Learned estimates of DFT results for possibly hypothetical materials (not calculations):

ML-r²SCAN with HSE06 band edges predicts that iodine on the oxygen site (I_O) in AlVO4 (space group Cmcm, no. 63) (remark: further charges may be stable) has a charge-state transition level (0/−) referenced to the VBM of 4.52 eV.